Values estimated by a neural network (not first-principles results):

## MoSi2/AlGaAs2 (001) interface
ML-r²SCAN results
interface energy per unit area: 2.03 J/m²

## orthorhombic Ca5Sn2As6 (Pbam), vacancy on the As sublattice (V_As)
ML-r2SCAN+rVV10 with HSE06 band edges results
remark: further charges may be stable
ε(0/+) − E_v: 0.73 eV

## film of fcc Ag (110) on rhombohedral KYS2 (0001)
ML-r2SCAN+rVV10 with HSE06 band edges results
remark: this method failed a lab check
n-SBH: 2.89 eV

## CdTe (P63mc), N on Te's site
ML-r2SCAN+rVV10 with HSE06 band edges results
remark: further charges may be stable
ε(-/0) − E_v: 0.07 eV